Predictions of a model fitted to DFT for materials that may not exist (not first-principles results)

We ran ML-r2SCAN meta-GGA on BiGaSn6Se8 in P4/mmm and found that its Fermi-level density of states is 0.068 per eV per atom.